Estimated by a model fitted to DFT

When the cubic NbO (100)/cubic GaP (110) interface is calculated with ML-predicted r2SCAN+rVV10 (remark: this method failed a lab check: work of separation), the work of separation per unit area is 2.08 J m-2. When the orthorhombic SrCaGe (100)/cubic SrS (100) interface is calculated with ML-predicted r2SCAN+rVV10, the work of separation per unit area is 0.62 J m-2. We ran ML-predicted r2SCAN+rVV10 on Pm-3m ErMg(110) on Pm-3m RbCaF3(110) (remark: this method failed a lab check: work of separation) and found that its work of separation per unit area is 1.06 J m-2. When P2/c InNbO4(010) on Ia-3 Sc2O3(100) is calculated with ML-predicted r2SCAN+rVV10, the work of separation per unit area is 1.36 J m-2.